Surrogate-model predictions for possibly hypothetical materials:

Compound & Symmetry & Theory & N(E$_F$) including spin-orbit coupling [per eV per atom] \\
\hline
Mg$_2$Au$_2$Ga$_3$ & C2/m & ML-r²SCAN & 0.275 \\